Surrogate-model predictions

ZrO2, Cd in interstitial configuration, q = +2, monoclinic by ML-estimated r2SCAN => migration barrier 2.4 eV
SiC in P63mc, Hf migration by the vacancy mechanism, 4H, on Si's site, paired with a vacancy of Si, charge +4 by ML-predicted r2SCAN => migration barrier 4.34 eV